# Output of a DFT surrogate for possibly hypothetical materials

ML-r2SCAN+rVV10 run on Ba2NaLaGa2Te7 (No. 8) finished: mean electron effective mass = 0.4 electron masses
ML-r2SCAN run on BaScAu2 (P4/mmm), (110) surface finished: surface energy = 0.7 J/m²
ML-r2SCAN+rVV10 run on AgSi2As3 (No. 97), (310) slab finished: surface energy = 0.7 J/m²
ML-r2SCAN run on bromine in copper at 650 K finished: free energy of segregation to grain boundaries = -1.1 eV
ML-r2SCAN, from the Fermi surface run on KBaS (No. 139) finished: mean plasma frequency = 1.5 eV
ML-r2SCAN+rVV10 run on C12H12BBrCdN8 (No. 15) finished: mean electron effective mass = 7 electron masses
ML-r2SCAN run on AgCuV2O6 (C2/c) finished: estimated band gap = 1.1 eV
ML-r2SCAN run on LaB2O4F (P-1) (remark: without LO-TO splitting) finished: highest zone-center phonon frequency = 1426 cm⁻¹
ML-r2SCAN with hybrid band edges run on amorphous Pd0.9La0.1O1.95/GaN interface (remark: a learned potential made the glass; this method failed a lab check) finished: electron barrier = 0.2 eV
ML-HSE06 run on Zn4O(AsO4)2 (P21/c), F on O's site (remark: further charges may be stable) finished: transition level above valence band (+1/0) = 3.7 eV
ML-r2SCAN with HSE06 band edges run on TaPd3 contact to diamond(111) (remark: this method failed a lab check) finished: electron barrier = 4.2 eV
ML-HSE06 run on Ca3CuIn3Sn2 (No. 119) finished: estimated band gap = 0.0 eV
ML-r2SCAN with HSE06 band edges run on YCrO3 (No. 161), substitutional Ce impurity at the Y site, optimal growth conditions for forming the defect (remark: further charges may be stable) finished: formation energy with Fermi level in mid gap = 0.3 eV
ML-r2SCAN run on MnSc3O6 (No. 148) finished: mean electron effective mass = 7 electron masses
ML-r2SCAN+rVV10 with HSE06 band edges run on Cu2CdSiSe4(010)/cubic C(111) junction finished: valence offset (film less substrate) = 0.6 eV
ML-r2SCAN run on Hf2Al3Si5 (P4/mmm), (001) surface finished: work function = 4.5 eV